Approximate values: calculated results with some random noise added.

The approximate HSE06 hybrid DFT data give the E_bind (neutral pair from neutral constituents, positive = bound) for the (V_F–V_F) defect complex in CaF2 (Fm-3m) as about 0.69 eV.
For the metastable E(+2/+1) - E_VBM for the (N_O–H_i) defect complex in cubic Sc2O3, the approximate r2SCAN meta-GGA value is 0.59 eV.
The approximate PBE0 number for the E(0/-2) - E_VBM of the (Ge_La–V_La) defect complex in hexagonal La2O3 (P-3m1) (remark: the host may rearrange around Ge_La–v_La(0); Ge_La–v_La can rearrange into a lower defect) is about 1.80 eV.
Within approximate r2SCAN meta-GGA, the Em along [0 1 0] for germanium diffusing interstitially in ordered crystalline ZnGaInO4 (q = +4) (remark: In r2SCAN a form with the displaced host atom further from the guest, or the host further rearranged, lies up to 0.9 eV below the lowest compact form) comes to 1.74 eV.
According to approximate r²SCAN+rVV10 with HSE06 band edges, the barrier height for electrons going from MoTe2 to ZrS2 for ZrS2/MoTe2 bilayer (remark: unreliable, as it has next to no gap) equals about -1.05 eV.
Note on the (N_S–Nb_W) defect complex in 2H-WS2 (P63/mmc): E_bind (neutral pair from neutral constituents, positive = bound) with approximate HSE06 hybrid DFT is 0.67 eV.
